Estimated by a model fitted to DFT

Within ML-estimated HSE06, an arsenic–arsenic defect pair (As_O–As_O) in cubic In2O3 is found to have an Eb (neutral defects, positive means attraction) of 2.05 eV.